Output of a DFT surrogate for materials that may not exist.

At the ML-r²SCAN with HSE06 band edges level, Ag replacing Sr in monoclinic Sr5Si2N6 (space group P2_1) (remark: further charges may be stable) shows an acceptor ionization energy (0/-) of 0.8 eV. According to ML-r²SCAN+rVV10 with HSE06 band edges, Nb replacing W in hexagonal WSe2 (space group P6_3/mmc) (remark: further charges may be stable) has an acceptor ionization energy (0/-) of 0.1 eV. According to ML-r²SCAN with HSE06 band edges, C on Sb's site in Nb2Ir2GaSb (space group I-42d) (remark: further charges may be stable) has an acceptor ionization energy (0/-) of 0.3 eV. At the ML-HSE level, a vacant S site in tetragonal Ga2TeS2 (space group I4_1md) (remark: further charges may be stable) shows an acceptor ionization energy (0/-) of 2.0 eV. At the ML-r²SCAN with HSE06 band edges level, the O self-interstitial in rhombohedral Ni4O3(O2) (space group R-3m) (remark: further charges may be stable) shows an acceptor ionization energy (0/-) of 1.9 eV. According to ML-HSE, Ta replacing W in triclinic Ag4WO5 (space group P-1) (remark: further charges may be stable) has an acceptor ionization energy (0/-) of 0.3 eV. According to ML-HSE, Nb replacing Hf in rhombohedral Hf3PdS8 (space group R-3m) (remark: further charges may be stable) has an acceptor ionization energy (0/-) of 1.2 eV. According to ML-DD-RSH-CAM, a vacant H site in triclinic C16H14O4S (space group P-1) (remark: further charges may be stable) has an acceptor ionization energy (0/-) of 3.8 eV. According to ML-r²SCAN with HSE06 band edges, Li replacing Zn in orthorhombic RaZn2Ti2O7 (space group Cmcm) (remark: further charges may be stable) has an acceptor ionization energy (0/-) of 0.8 eV. According to ML-HSE, Zn on the Al site in monoclinic CuZnAlSe3 (space group Cm) (remark: further charges may be stable) has an acceptor ionization energy (0/-) of 0.1 eV. At the ML-r²SCAN with HSE06 band edges level, Sc vacancy in Ag2Sc2TeS3 (space group C2) (remark: further charges may be stable) shows an acceptor ionization energy (0/-) of 0.5 eV. At the ML-HSE level, N replacing S in orthorhombic SrHfS3 (space group Pnma) (remark: further charges may be stable) shows an acceptor ionization energy (0/-) of 0.3 eV. According to ML-r²SCAN+rVV10 with HSE06 band edges, V on S's site in Mg4Se3S (space group Pmn21) (remark: further charges may be stable) has an acceptor ionization energy (0/-) of 2.8 eV. At the ML-r²SCAN with HSE06 band edges level, Mg replacing Y in orthorhombic YF3 (space group Pnma) (remark: further charges may be stable) shows an acceptor ionization energy (0/-) of 2.6 eV. According to ML-HSE, a vacant Tl site in orthorhombic TlAuS2 (space group Cmcm) (remark: further charges may be stable) has an acceptor ionization energy (0/-) of 0.0 eV. At the ML-HSE level, Sb on the Rb site in rhombohedral Rb2Sb4O11 (space group R-3) (remark: further charges may be stable) shows an acceptor ionization energy (0/-) of 3.6 eV. At the ML-r²SCAN+rVV10 with HSE06 band edges level, S replacing F in tetragonal SnF4 (space group I4/mmm) (remark: further charges may be stable) shows an acceptor ionization energy (0/-) of 4.6 eV. According to ML-HSE, O on the Hg site in monoclinic Hg(IO3)2 (space group P2_1/c) (remark: further charges may be stable) has an acceptor ionization energy (0/-) of 1.8 eV. According to ML-r²SCAN with HSE06 band edges, F replacing S in tetragonal Ga4GeS4 (space group I-4) (remark: further charges may be stable) has an acceptor ionization energy (0/-) of 1.7 eV. At the ML-HSE level, Sn replacing Y in monoclinic Ba2Y2O2Te3 (space group C2/m) (remark: further charges may be stable) shows an acceptor ionization energy (0/-) of 0.9 eV. At the ML-r²SCAN with HSE06 band edges level, a vacant C site in tetragonal Na2C2 (space group I4_1/acd) (remark: further charges may be stable) shows an acceptor ionization energy (0/-) of 3.7 eV. According to ML-r²SCAN+rVV10 with HSE06 band edges, Hf on Hg's site in HgS (space group F-43m) (remark: further charges may be stable) has an acceptor ionization energy (0/-) of 0.9 eV. According to ML-r²SCAN with HSE06 band edges, Ga replacing Mg in monoclinic Mg2P2O7 (space group C2/m) (remark: further charges may be stable) has an acceptor ionization energy (0/-) of 5.2 eV. At the ML-HSE level, C replacing N in monoclinic Ca5Si2N6 (space group C2/m) (remark: further charges may be stable) shows an acceptor ionization energy (0/-) of 1.4 eV. At the ML-r²SCAN with HSE06 band edges level, a vacant N site in rhombohedral ZnWSiN4 (space group R-3) (remark: further charges may be stable) shows an acceptor ionization energy (0/-) of 3.1 eV. At the ML-r²SCAN with HSE06 band edges level, a vacant O site in trigonal GdZrSeO6 (space group P3m1) (remark: further charges may be stable) shows an acceptor ionization energy (0/-) of 2.2 eV. At the ML-r²SCAN+rVV10 with HSE06 band edges level, Sb replacing Te in cubic SrTe (space group Fm-3m) (remark: further charges may be stable) shows an acceptor ionization energy (0/-) of 0.9 eV. At the ML-HSE level, a vacant O site in orthorhombic RaB2O4 (space group Pbcn) (remark: further charges may be stable) shows an acceptor ionization energy (0/-) of 6.2 eV. According to ML-r²SCAN+rVV10 with HSE06 band edges, N replacing Te in monoclinic Ag2Al2TeSe3 (space group C2) (remark: further charges may be stable) has an acceptor ionization energy (0/-) of 0.1 eV. At the ML-r²SCAN with HSE06 band edges level, Li on Zn's site in BaZn2(AsO4)2 (space group P21/c) (remark: further charges may be stable) shows an acceptor ionization energy (0/-) of 1.8 eV. According to ML-DD-RSH-CAM, Ta replacing Sc in rhombohedral KScS2 (space group R-3m) (remark: further charges may be stable) has an acceptor ionization energy (0/-) of 3.4 eV. At the ML-HSE level, N replacing Se in orthorhombic Sc2TeSe2 (space group Immm) (remark: further charges may be stable) shows an acceptor ionization energy (0/-) of 0.0 eV.